Machine-learning estimates, not calculations

Pmmn RuB2(110) on P-4m2 InGaP2(100) [zincblende (110)] by ML-r2SCAN+rVV10 (remark: this method failed a lab check: work of separation) → work of separation 2.2 J/m²
film of Ti2O(01-11) (P-3m1) on InPO4(011) (Cmcm) by ML-r2SCAN+rVV10 (remark: this method failed a lab check: work of separation) → work of separation 2.57 J/m²
Fm-3m La(111) on P63/mmc PtSb(10-10) by ML-r2SCAN+rVV10 → work of separation 2.79 J/m²
film of ScN(100) (Fm-3m) on InSb(100) (F-43m) by ML-r2SCAN+rVV10 → work of separation 0.79 J/m²
film of Au(110) (Fm-3m) on Nb5Se4(100) (I4/m) by ML-r2SCAN+rVV10 → work of separation 1.39 J/m²
film of VIr3(100) (Pm-3m) on TaAs(001) (I41md) by ML-r2SCAN+rVV10 → work of separation 5.84 J/m²
Cmcm V2B3(010) on Pnma PtSi(100) by ML-r2SCAN+rVV10 → work of separation 4.09 J/m²
film of Nb5Se4(110) (I4/m) on NaHF2(01-12) (R-3m) by ML-r2SCAN+rVV10 (remark: this method failed a lab check: work of separation) → work of separation 0.4 J/m²
film of YMg(100) (Pm-3m) on Cu2GeTe3(101) (Imm2) by ML-r2SCAN+rVV10 → work of separation 2.83 J/m²
PtSi(011) with a Ta(110) overlayer by ML-r2SCAN+rVV10 (remark: this method has passed no lab check, and failed one on pairs that react) → work of separation 3.8 J/m²
film of Al(100) (Fm-3m) on Mn2Au(110) (I4/mmm) by ML-r2SCAN+rVV10 → work of separation 2.69 J/m²
film of ScNbO4(110) (P2/c) on RbLuSe2(10-14) (R-3m) by ML-r2SCAN+rVV10 → work of separation 0.64 J/m²
film of Ca2V2O7(101) (P-1) on MgSiN2(010) (Pna21) by ML-r2SCAN+rVV10 → work of separation 1.53 J/m²
film of LaS(100) (Fm-3m) on HoMg(100) (Pm-3m) by ML-r2SCAN+rVV10 → work of separation 1.25 J/m²
film of SrAl4O7(100) (C2/c) on SrF2(111) (Fm-3m) by ML-r2SCAN+rVV10 → work of separation 0.82 J/m²
CuAu(101) on SrHfO3(001) (orthorhombic perovskite structure) by ML-r2SCAN+rVV10 (remark: this method failed a lab check: a work of adhesion's change between two substrates) → work of separation 1.05 J/m²